Estimated by a model fitted to DFT

At the estimated HSE06 level, B on C's site next to Be on C's site in 4H-SiC shows a binding energy (positive if they attract) (Fermi level at mid-gap) of -0.06 eV.
According to ML-predicted HSE, a defect pair of hydrogen in an interstitial position and vanadium in an interstitial position in alpha-quartz O2Si has a pairing energy (energy released on pairing) for (H_i–vanadium_i)^{+1} formed from H_i^{+1} + vanadium_i^{0} of 2.64 eV.
At the ML-predicted HSE06 level, Nb in place of one Zn atom paired with Ti in place of one Zn atom in wurtzite ZnO shows an energy gain upon Nb_Zn(+2) + Ti_Zn(+2) → Nb_Zn–Ti_Zn(+4) of -1.62 eV.
According to ML-estimated HSE06, the K_Hf-Sc_Zr pair in HfZrO4 in Pc (an ordered alloy) has an association energy for K_Hf(+1) + Sc_Zr(-1) → K_Hf–Sc_Zr(0) of 0.68 eV.